Estimates for ideal, clean interfaces

According to ML-estimated r2SCAN+rVV10, tetragonal Zr2Ni (110)/trigonal La2O3 (0001) (remark: this method failed a lab check: work of separation) has a work of separation of 1.88 J/m².

According to ML-estimated r2SCAN+rVV10, orthorhombic AlGaN2 (110) [wurtzite (10-10)]/monoclinic MgV2O6 (001) has a work of separation of 1.44 J/m².

At the ML-estimated r2SCAN+rVV10 level, bcc Ta (110)/L12 NbRh3 (100) shows a work of separation of 5.99 J/m².

At the ML-estimated r2SCAN+rVV10 level, D03 LaMg3 (110)/cubic YN (100) (remark: this method failed a lab check: work of separation) shows a work of separation of 1.18 J/m².